Calculated results with some random noise added

approximate HSE06 run on monoclinic HfO2 [P21/c], complex of Al at a Hf site and a S atom occupying an O site (remark: Al_Hf–S_O(+7) has rearranged away from the named sites; the host may rearrange around Al_Hf–S_O(+7); Al_Hf–S_O(+7) may not be converged; the host may rearrange around Al_Hf(+1); the host may rearrange around S_O(+6); S_O(+6) may not be converged; a level of Al_Hf–S_O may be missing) finished: defect-pair binding energy for Al_Hf(+1) + S_O(+6) → Al_Hf–S_O(+7) = 3.59 eV
approximate HSE06 run on 4H-SiC, gallium on the silicon site next to silicon at a carbon site (remark: Ga_Si–Si_C(+5) can rearrange into a lower defect; Ga_Si–Si_C(+5) may not be converged; Ga_Si–Si_C can rearrange into a lower defect) finished: energy gain upon Ga_Si(0) + Si_C(+1) + 4 h⁺ → Ga_Si–Si_C(+5) = 1.62 eV